Values estimated by a neural network for possibly hypothetical materials (not calculations):

We ran ML-r²SCAN+U and HSE06 on CrVO4 (space group Immm, #71) and found that its static dielectric constant κ is 20.3.